Q: What does ML-r2SCAN meta-GGA give for the C15 Fe1 Si16(31-3) surface [Cm, no. 8]?
A: The E_surf is 2.5 J/m2.

Task: estimate the ML-r²SCAN+U+rVV10 result for the Al1 F5(110) surface [Pbcm, no. 57].
Answer: E_surf 0.5 J/m2

Q: What does ML-r2SCAN meta-GGA give for the Cu1 La1 Mg1 S3(001) surface [P21/m, no. 11]?
A: The E_surf is 0.5 J/m2.

Q: What does ML-r2SCAN meta-GGA give for the (02-21) surface of TiAgB [R3m]?
A: The E_surf is 1.9 J/m2.

Task: estimate the ML-r2SCAN meta-GGA result for the (100) surface of Ir2Hg2Cu [Pmm2].
Answer: E_surf 0.7 J/m2

Q: What does ML-DFT (PBEsol) give for the As1 Ga1 Ni6(001) surface [P4/mmm, no. 123]?
A: The E_surf is 2.1 J/m2.

Task: estimate the ML-r2SCAN meta-GGA result for the Ca2 Pb1 Pt2 Yb3(112) surface [I-42m, no. 121].
Answer: E_surf 0.8 J/m2

Task: estimate the ML-r²SCAN+rVV10 result for the Cl5 I5 P2(112) surface [P42/mmc, no. 131].
Answer: E_surf 0.1 J/m2

Q: What does ML-r2SCAN meta-GGA give for the Hf3 Pt5 Si1(312) surface [P4/mmm, no. 123]?
A: The E_surf is 1.8 J/m2.

Task: estimate the ML-r2SCAN meta-GGA result for the Ni1 Pt2(01-15) surface [R-3m, no. 166].
Answer: E_surf 1.7 J/m2

Q: What does ML-r2SCAN meta-GGA give for the (110) surface of InTlZn7 [C2/m]?
A: The E_surf is 0.6 J/m2.

Q: What does ML-r²SCAN+rVV10 give for the (001) surface of Y2PtSe [I4/mmm]?
A: The E_surf is 0.6 J/m2.